Estimates from a network trained on simulations for known or invented materials:

Compound  Symmetry  Method  Remark  Result
Ca₆MgNi₂  Immm  ML-r2SCAN meta-GGA  -  R at λ = 550 nm 62 %
AlAs₅InRh₃Y₆  Pmc2₁  ML-r2SCAN+rVV10  -  lateral contraction ratio ν 0.29
Co₆FGa₆O₁₆  Cm  ML-r2SCAN+U shifted to the HSE06 gap  -  optical birefringence (λ → ∞) 0.08
Mg2Al5Bi  Pbam  ML-r2SCAN meta-GGA  -  luminous transmittance T_lum for a 10 nm thin film 10 %
Y4NiSn8  Pmm2  ML-r2SCAN meta-GGA  -  absorptive part of the interband relative permittivity at 0.75 eV 43
BaBiIO₂  I4₁/amd  ML-HSE06+D3  -  density ρ 7.0 g/cm^3
FrH₅Np  C2/c  ML-r2SCAN shifted to the HSE06 gap  -  optical birefringence (λ → ∞) 0.17
Cu₃Fe₆LaSi₃  P6₃mc  ML-r2SCAN meta-GGA  -  R at λ = 633 nm 55 %
FNa₅O₂Se  P4/mmm  ML-r2SCAN meta-GGA  -  effective mass of holes in the c direction 8 mₑ
CeF₆Li₂  P321  ML-r2SCAN meta-GGA  -  density ρ 4.4 g/cm^3
Ba₂CaSb₂  Cmc2₁  ML-r2SCAN shifted to the HSE06 gap+SOC  -  refractive index at 589 nm 3.6
CuZn (110) on osmium diboride (110) (ruthenium diboride type)  -  ML-r2SCAN+rVV10  this method failed a lab check  effective work of adhesion min(W_sep, 2γ_metal) 3.2 J/m²
C₄La₃Zr  Cmmm  ML-r2SCAN meta-GGA  -  ρ·λ 22 ×10⁻¹⁶ Ω m²
Pd3In  Pmmn  ML-r2SCAN meta-GGA  -  average imaginary part of the interband relative permittivity (800–2500 nm) 33
Al₅Ba₂GaSr₃  P6̄m2  ML-r2SCAN meta-GGA  -  elastic stiffness C13 20 GPa
junction between Al₀.₂₅In₀.₇₅As and In₀.₅₆₂₅Al₀.₀₆₂₅Ga₀.₃₇₅As, (001) orientation, at the in-plane lattice constant of InP  -  ML-HSE06+SOC  -  predicted band gap of In₀.₅₆₂₅Al₀.₀₆₂₅Ga₀.₃₇₅As 0.7 eV